# Properties predicted by machine learning for possibly hypothetical materials (not simulated directly)

formula & method & Wad (unrelaxed) [J m-2] \\
\hline
SnS₂ monolayer supported on TiN(100) & ML-r2SCAN+rVV10 & 1.21 \\
GeS monolayer supported on VTe₂ & ML-r2SCAN+rVV10 & 0.32 \\